A fitted model's guesses for real and hypothetical materials (not calculations)

1. ScMo₂N₃ (R3), Moᵢ migration, ion charge: 3, path: the easiest: ML-HSE06 on a learned potential's paths migration barrier 1.00 eV
2. WC (101̄0) (P6̄m2) deposited on AgAlO₂ (101̄0) (P6₃/mmc): ML-r2SCAN+rVV10 with HSE06 band edges (remark: this method failed a lab check) n-type Schottky barrier 1.17 eV
3. Nb₀.₅Sn₀.₃₃Sb₀.₁₇ metallic glass: ML-r2SCAN+rVV10 (remark: a learned potential made the glass) E-modulus 85 GPa
4. Mg₂ZnN₂ (I4/mmm): ML-r²SCAN optical dielectric constant 6.01
5. S₃SiO₈ (I4̄2m), O interstitial: ML-r2SCAN with HSE06 band edges (remark: further charges may be stable) (+1/0) donor level above the valence band 1.22 eV
6. 3C-SiC (001)/HfMo₂ interface: ML-r²SCAN interfacial energy 1.72 J m⁻²
7. a-Si₀.₆₇Al₀.₃₃O₁.₈₃: ML-r²SCAN (remark: a learned potential made the glass) formation energy per atom (ΔE_f) -2.95 eV atom⁻¹
8. lanthanum platinum bismuthide (P6̄m2): ML-r²SCAN enthalpy of formation -1.09 eV atom⁻¹
9. Tl₆SeS₂ (P31m): ML-r2SCAN+rVV10 m_e* 0.45 m_0
10. AlCr on a-Al₂O₃, with 2 interfacial O atoms per nm²: ML-r²SCAN (remark: a learned potential made the glass) work of adhesion W_ad for rigid separation 1.93 J m⁻²
11. Sr₄NbPN₆ (Cc), at 300 K: ML-r²SCAN isotopically pure lattice thermal conductivity 1.84 W/m-K
12. RbMgAlSb₂ (C2/m): ML-r2SCAN+rVV10 effective hole mass 0.70 m_0